formula & symmetry & functional & remark & result \\
\hline
Ti$_{3}$Sb$_{2}$AsPt$_{6}$Au$_{4}$ & No. 123 & ML-HSE06 hybrid DFT & - & estimated band gap 0.00 eV \\
a-Te-Sb-Si (15 at.% Sb and 15 at.% Si, balance Te) & - & ML-r²SCAN+rVV10 & a learned potential made the glass & formation energy 0.02 eV/atom \\